crystalline ZrC on an amorphous ZrO2 substrate by ML-DFT-r2SCAN (remark: a learned potential made the glass) → work of separation with slabs frozen at the interface geometry 2.08 J/m2
MgZn4CuF12 in P4/nbm by ML-PBEsol+U → static dielectric constant κ 7.7
La3Co10Ni3Rh in R3m by ML-DFT-r2SCAN → plasma frequency ωp 2.38 eV
LiNiSn2 in P4/nmm, No. 129 by ML-DFT-r2SCAN → estimated Eg 0.00 eV